Estimates for ideal, clean interfaces

formula; method; remark; work of separation [J/m²]
HfB₁₂(111) on Be(0001); ML-estimated r2SCAN+rVV10; -; 4.2
P63/mmc Lu(0001) on P-3m1 AgScSe2(10-12); ML-estimated r2SCAN+rVV10; this method failed a lab check: work of separation; 2.28